Estimated by a model fitted to DFT

We ran estimated r2SCAN+rVV10 on the W(110)/LiF(110) interface (remark: this method failed a lab check: a work of adhesion's change between two substrates) and found that its interface separation energy is 0.7 J m⁻².

We ran estimated r2SCAN+rVV10 on the TiSe(10-10)/Co2FeAl(111) interface and found that its work of separation per unit area is 2.8 J m⁻².

We ran estimated r2SCAN+rVV10 on Pm-3m YPt3(111) on R-3m Ba3As2O8(0001) (remark: this method failed a lab check: work of separation) and found that its work of separation per unit area is 1.1 J m⁻².

We ran estimated r2SCAN+rVV10 on P63/mmc Os(10-11) on Pm-3m Sr3SnO(110) and found that its work of separation per unit area is 1.8 J m⁻².

When Ni(111) on Pd2Si(10−11) (Fe2P structure) is calculated with estimated r2SCAN+rVV10 (remark: this method has passed no lab check, and failed one on pairs that react), the interface separation energy is 3.2 J m⁻².

When the Ti2AlC(0001)/Ag3PSe4(010) interface is calculated with estimated r2SCAN+rVV10 (remark: this method failed a lab check: work of separation), the work of separation per unit area is 3.1 J m⁻².

When the Ge2As2Te5(0001)/InN(0001)A interface is calculated with estimated r2SCAN+rVV10, the work of separation per unit area is 1.1 J m⁻².

When the ZrS(001)/Zr2N2S(0001) interface is calculated with estimated r2SCAN+rVV10 (remark: this method failed a lab check: work of separation), the work of separation per unit area is 0.8 J m⁻².